# Output of a DFT surrogate for possibly hypothetical materials (not simulated directly)

Crystal	Symmetry	Method	Valence band maximum below the vacuum level [eV]
MnAl$_2$Se$_3$S(0 1 0) surface	Cc	ML-r2SCAN+D4	6.08